Surrogate-model predictions

Pm-3n V3Si(100) on I41/amd ZrSiO4(110); ML-r2SCAN+rVV10 (remark: this method failed a lab check: work of separation); ideal work of separation 1.52 J/m^2
tetragonal W₅Si₃(101)/cubic MnS(100) stack; ML-r2SCAN+rVV10 (remark: this method failed a lab check: work of separation); ideal work of separation 1.85 J/m^2
P21/m TaSe3(10-1) on Fm-3m ThO2(111); ML-r2SCAN+rVV10 (remark: this method failed a lab check: work of separation); ideal work of separation 0.4 J/m^2
trigonal ZrTe₂(0001)/hexagonal ZrNi₃(0001) stack; ML-r2SCAN+rVV10; ideal work of separation 1.51 J/m^2
hexagonal GaS(0001)/rhombohedral KHoS₂(10-11) stack; ML-r2SCAN+rVV10; ideal work of separation 0.18 J/m^2
orthorhombic PtSi(100)/tetragonal ZrS(001) stack; ML-r2SCAN+rVV10; ideal work of separation 1.72 J/m^2
orthorhombic Cr₃C(011)/orthorhombic Ru₂Si(001) stack; ML-r2SCAN+rVV10; ideal work of separation 5.16 J/m^2
rhombohedral BiAlO₃(11-20)/orthorhombic Y₃TaO₇(100) stack; ML-r2SCAN+rVV10; ideal work of separation 1.63 J/m^2
rhombohedral RbHoO₂(10-14)/tetragonal LaCuOSe(101) stack; ML-r2SCAN+rVV10; ideal work of separation 0.89 J/m^2
cubic Rh(111)/cubic TbHg(110) stack; ML-r2SCAN+rVV10; ideal work of separation 3.76 J/m^2
cubic LiGa(111)/cubic YNi₂(111) stack; ML-r2SCAN+rVV10; ideal work of separation 2.34 J/m^2
P4/mcc TaTe4(100) on I4/mmm In(001); ML-r2SCAN+rVV10; ideal work of separation 0.66 J/m^2